| Crystal | Symmetry | System | Theory | Remark | (0/+) charge transition level above the VBM [eV] |
|---|---|---|---|---|---|
| PdTiO4 | P2/c, No. 13 | niobium-on-titanium substitution | ML-DD-RSH-CAM | further charges may be stable | 2.11 |
| MgTeO3 | R-3 | interstitial H | ML-HSE | further charges may be stable | 3.13 |
| Ag2YLaO4 | P-3m1, No. 164 | lanthanum on the silver site | ML-r²SCAN with HSE06 band edges | further charges may be stable | 2.89 |
| Cu2CdSiTeSe3 | Cm, No. 8 | phosphorus-on-selenium substitution | ML-r²SCAN with HSE06 band edges | further charges may be stable | 0.01 |
| Cu2BaGeTe4 | C2/c | Ge on Ba's site | ML-r²SCAN+rVV10 with HSE06 band edges | further charges may be stable | 0.01 |
| AgVO3 | Cm, No. 8 | nitrogen-on-oxygen substitution | ML-r²SCAN with HSE06 band edges | further charges may be stable | 0.72 |
| SnO2 | P42/mnm, No. 136 | carbon-on-oxygen substitution | ML-r²SCAN with HSE06 band edges | further charges may be stable | 2.19 |
| Zn2GeSiP4 | I-4 | Cu on Si's site | ML-DD-RSH-CAM | further charges may be stable | 0.22 |
| sperrylite (PtAs2) | - | molybdenum-on-arsenic substitution | ML-r²SCAN with HSE06 band edges | further charges may be stable | 0.26 |
| Ho2TeS2 | Immm, No. 71 | hydrogen in an interstitial position | ML-HSE | further charges may be stable; 4f levels left out | 1.70 |
| InGaO3 | R-3, No. 148 | magnesium-on-indium substitution | ML-HSE | further charges may be stable | 0.38 |
| InZrSbO6 | Pnc2, No. 30 | native oxygen interstitial | ML-HSE | further charges may be stable | 1.27 |
| ZnSiO3 | C2/c, No. 15 | phosphorus-on-silicon substitution | ML-r²SCAN with HSE06 band edges | further charges may be stable | 5.17 |
| K3Na3La2MgBi4 | Cmc21 | Bi vacancy | ML-HSE | further charges may be stable | 0.72 |
| MgGa2SiAs4 | I-42m | Al on Mg's site | ML-HSE | further charges may be stable | 1.59 |
| Ag5ReO6 | C2/m, No. 12 | rhenium-site vacancy | ML-r²SCAN with HSE06 band edges | further charges may be stable | 0.73 |
| Ba2BiInS5 | Cmc21, No. 36 | lead-on-bismuth substitution | ML-HSE | further charges may be stable | 0.51 |
| BaCa2F6 | I-42m, No. 121 | fluorine-site vacancy | ML-DD-RSH-CAM | further charges may be stable | 8.83 |
| Ba2GaNbO6 | Fm-3m, No. 225 | zirconium-on-niobium substitution | ML-HSE | further charges may be stable | 0.29 |
| AlIn9Fe2N12 | Cm | N on Al's site | ML-DD-RSH-CAM | further charges may be stable | 1.34 |
| BaTiF6 | R-3m | Y on Ba's site | ML-r²SCAN with HSE06 band edges | further charges may be stable | 4.83 |
| Y2O2(O2) | C2/m, No. 12 | nitrogen-on-oxygen substitution | ML-HSE | further charges may be stable | 2.13 |
| Rb3Eu(BO3)2 | Pnnm, No. 58 | oxygen-site vacancy | ML-r²SCAN with HSE06 band edges | further charges may be stable | 2.45 |
| Zn4Te3O | P-43m, No. 215 | tellurium on the zinc site | ML-r²SCAN+rVV10 with HSE06 band edges | further charges may be stable | 0.40 |
| C10H13N3O3 | P21, No. 4 | oxygen-site vacancy | ML-DD-RSH-CAM | further charges may be stable | 1.41 |
| NiMnO(BO3) | Pc, No. 7 | native oxygen interstitial | ML-HSE | further charges may be stable | 0.47 |
| SrTlCu2AsS6 | P-1 | S vacancy | ML-DD-RSH-CAM | further charges may be stable | 0.68 |
| KNaLaNbO5 | P4/nmm | N on O's site | ML-DD-RSH-CAM | further charges may be stable | 2.90 |
| SrLu2O4 | Fd-3m, No. 227 | hafnium-on-lutetium substitution | ML-HSE | further charges may be stable | 4.89 |
| CdSb2 | P43212 | Mn on Sb's site | ML-r²SCAN with HSE06 band edges | further charges may be stable | 0.11 |
| WMoSe2S2 | P-6m2, No. 187 | tin-on-sulfur substitution | ML-HSE | further charges may be stable | 0.19 |
| B3 BeTe | - | bromine-on-tellurium substitution | ML-r²SCAN with HSE06 band edges | further charges may be stable | 2.52 |